Estimates for ideal, clean interfaces

estimated r2SCAN+rVV10 gives a TiAl3(001)/cubic ZnS(111)A junction (remark: this method failed a lab check: work of separation) a W_sep of 1.44 J m⁻².
estimated r2SCAN+rVV10 gives I4/mmm Ba2ZnN2(110) on Pbcm PbO(100) a W_sep of 0.46 J m⁻².
estimated r2SCAN+rVV10 predicts that Nb(110) on an YB6(111) (calcium hexaboride structure) substrate (remark: this method has passed no lab check, and failed one on pairs that react) has a W_sep of 3.77 J m⁻².
estimated r2SCAN+rVV10 gives P63/mmc Os(10-11) on Pnma Pd3B(110) a W_sep of 4.61 J m⁻².
estimated r2SCAN+rVV10 gives Im-3m Ta(110) on Fm-3m Co2FeAl(100) a W_sep of 5.61 J m⁻².
estimated r2SCAN+rVV10 gives an YCu5(10-10)/Ca3BN3(110) junction (remark: this method failed a lab check: work of separation) a W_sep of 1.79 J m⁻².
estimated r2SCAN+rVV10 predicts that a Ta2GaC(0001)/Ge2As2Te5(0001) junction (remark: this method failed a lab check: work of separation) has a W_sep of 2.11 J m⁻².
estimated r2SCAN+rVV10 gives Ca(111) on a Na2O(111) (antifluorite structure) substrate (remark: this method failed a lab check: a work of adhesion's change between two substrates) a W_sep of 0.43 J m⁻².
estimated r2SCAN+rVV10 gives an Ag2O(100)/trigonal GeO2(10-11) junction a W_sep of 1.13 J m⁻².
estimated r2SCAN+rVV10 predicts that a RbCl(110)/Pr2O2Se(01-11) junction has a W_sep of 0.36 J m⁻².
estimated r2SCAN+rVV10 predicts that a Mo(100)/NbRuSb(110) junction (remark: this method failed a lab check: work of separation) has a W_sep of 3.77 J m⁻².
estimated r2SCAN+rVV10 predicts that Os(0001) on a VC(001) (rock salt structure) substrate (remark: this method has passed no lab check, and failed one on pairs that react) has a W_sep of 4.04 J m⁻².
estimated r2SCAN+rVV10 predicts that Pnma Cr3C(011) on I-42d AgGaS2(110) (remark: this method failed a lab check: work of separation) has a W_sep of 2.85 J m⁻².
estimated r2SCAN+rVV10 gives a Rb2Se(111)/LaGaO3(110) junction a W_sep of 0.78 J m⁻².
estimated r2SCAN+rVV10 gives a Hf(10-11)/ZrPtGe(001) junction a W_sep of 4.25 J m⁻².
estimated r2SCAN+rVV10 gives a PtGe2(110)/Si(100) junction (remark: this method failed a lab check: work of separation) a W_sep of 1.9 J m⁻².